crystal  symmetry  theory  result
orthorhombic PdZn$_{2}$O$_{4}$  Imma  ML-r2SCAN  vibrational free energy at 600 K -45 meV atom⁻¹
tetragonal CrAgH$_{4}$CN$_{5}$O$_{6}$  P4bm  ML-r2SCAN+rVV10 shifted to the HSE06 gap  predicted absorption edge offset above E$_{g}$ 0.047 eV
monoclinic HgGd$_{2}$O$_{4}$  C2/m  ML-r2SCAN  separation between the lowest conduction band and the next one of the same spin 0.59 eV
Cs2GeS3  I4/mmm  ML-r2SCAN with spin–orbit coupling  spin-splitting strength α in the conduction band 0.0000 eV Å
BaZnO$_{2}$ (10$\bar{1}$0) on top of AlInP$_{2}$ (112) [zincblende (110)]  -  ML-r2SCAN+rVV10  dipole potential step across the interface -1.51 eV
triclinic PbK$_{4}$O$_{4}$  P$\bar{1}$  ML-r2SCAN shifted to the HSE06 gap  predicted absorption edge offset above E$_{g}$ 0.081 eV
monoclinic calcium acid pyrophosphate (CaH$_{2}$P$_{2}$O$_{7}$)  C2/c  ML-HSE06  reflectance R (hν < E$_{g}$) 0.0438
orthorhombic NiHgGeO$_{4}$  Pnma  ML-HSE06  predicted direct band gap 2.26 eV